Surrogate-model predictions

Within surrogate HSE06, the F_S-V_S pair carrying total charge +3 in zinc-blende ZnS is found to have a long-range migration barrier of 1.73 eV. Within estimated r2SCAN, the 0 state of diffusing Sn interstitials in β-Ga2O3 is found to have a migration barrier of 0.64 eV. Selenium substituting for tellurium beside germanium at a zinc site in zinc-blende ZnTe was studied in ML-HSE06 (remark: shallow levels aren't counted), where its transition level for +2/0 relative to the VBM equals 0.71 eV. Within ML-predicted HSE06, In(i) carrying total charge +1 in 4H-SiC is found to have a migration barrier of 2.29 eV. Within surrogate HSE06, an empty N lattice site in the first coordination shell of a single Ta atom replacing Ga in wurtzite GaN is found to have a complex binding energy for total charge +2 of 0.16 eV. Within surrogate HSE06, Hf on Ge's site next to interstitial vanadium (V, which isn't a vacancy) in α-quartz GeO2 (P3121) is found to have a binding energy of the complex ((Hf<sub>Ge</sub>–vanadium<sub>i</sub>)′ formed from Hf<sub>Ge</sub><sup>×</sup> + vanadium<sub>i</sub>′, energy released on pairing) of 0.68 eV. Within ML-predicted HSE06, the 1NN complex of the K_Si substitutional defect with the Zr-on-Si substitution in alpha-quartz SiO2 is found to have a binding energy (positive if they attract) (Fermi level at mid-gap) of 0.4 eV. Within estimated HSE06, substitutional Ti on the Zr site in the first coordination shell of an extra Co atom between lattice sites in HfZrO4 (Pc) (an ordered alloy) is found to have a binding energy (positive if they attract) (Fermi level at the host's own trapped hole's level) of 0.25 eV. One W atom in place of a host Hf atom with interstitial Mn as its nearest neighbour in monoclinic HfO2 was studied in ML-predicted HSE06, where its Fermi-level-dependent binding energy at the host's own trapped hole's level equals -1.97 eV. A Se vacancy beside Sb on the W site in 2H-WSe2 was studied in ML-predicted HSE06, where its neutral-state association energy equals 0.35 eV. Within ML-HSE06, the Ag_Zr-Li_i pair in baddeleyite (ZrO2) (remark: shallow levels aren't counted) is found to have a transition level above valence band (+2/+1) of 0.22 eV. P at a site normally held by B with an extra K atom between lattice sites as its nearest neighbour in hexagonal BN was studied in surrogate HSE06, where its fixed-charge binding energy for P_B(-1) + K_i(0) → P_B–K_i(-1) equals 3.78 eV. An interstitial N atom with the La-on-In substitution as its nearest neighbour in bixbyite In2O3 was studied in ML-estimated HSE06, where its complex binding energy, La_In(0) + N_i(0) → La_In–N_i(0) equals 0.33 eV. Ru interstitial in charge state +3 in Ge (diamond-cubic) was studied in estimated r2SCAN, where its hopping barrier for long-range diffusion equals 0.98 eV. Within ML-predicted HSE06, a single Sn atom replacing Mo in the first coordination shell of the Ta-on-Mo substitution in molybdenite (MoS2) (P63/mmc) is found to have a binding energy with pair and constituents neutral of -0.07 eV. Within ML-estimated HSE06, Ca on Si's site next to interstitial Li in β-Si3N4 is found to have a binding energy when E_F lies at the valence band's top of 0.39 eV.